H10C26SeSN4F2 [P21] / ML-r2SCAN+rVV10 shifted to the HSE06 gap / direct absorption edge (α = 1 μm⁻¹) 1.42 eV